# ML estimates for possibly hypothetical materials

compound  space group  functional  imaginary dielectric function ε2 (interband only) at 1.5 eV
Ba-Mg-Sn compound BaMgSn6  P4/mmm  ML-DFT (r2SCAN)  26
La-Pd-Ga compound La4PdGa  C2/c  ML-DFT (r2SCAN)  30
Sc-Zn compound Sc5Zn  Cmmm  ML-DFT (r2SCAN)  21
Rh-Ag-Ga compound Rh2AgGa3  Cm  ML-DFT (r2SCAN)  20